ML estimates for materials that may not exist (not simulated directly)

We ran ML-r²SCAN on orthorhombic Tc4GaAl (Cmmm) and found that its square root of the mean-square Fermi velocity is 4.58 ×10⁵ m/s.
When rhombohedral Ti2V2W3 (R-3m) is calculated with ML-r²SCAN, the square root of the mean-square Fermi velocity is 3.44 ×10⁵ m/s.
When tetragonal La5Ag3 (P4/mmm) is calculated with ML-r²SCAN, the square root of the mean-square Fermi velocity is 3.81 ×10⁵ m/s.
When orthorhombic Mg4Au5 (Immm) is calculated with ML-r²SCAN, the square root of the mean-square Fermi velocity is 11.3 ×10⁵ m/s.
We ran ML-r²SCAN on orthorhombic Gd2FeGe (Amm2) and found that its square root of the mean-square Fermi velocity is 2.95 ×10⁵ m/s.
When orthorhombic Pd6Al5In (Cmmm) is calculated with ML-r²SCAN, the square root of the mean-square Fermi velocity is 10.2 ×10⁵ m/s.
We ran ML-r²SCAN+rVV10 on monoclinic Ag3Sb4Po8 (C2/m) and found that its square root of the mean-square Fermi velocity is 7.31 ×10⁵ m/s.
When trigonal CaMg4Al16In2Ni2 (P-3m1) is calculated with ML-r²SCAN, the square root of the mean-square Fermi velocity is 7.19 ×10⁵ m/s.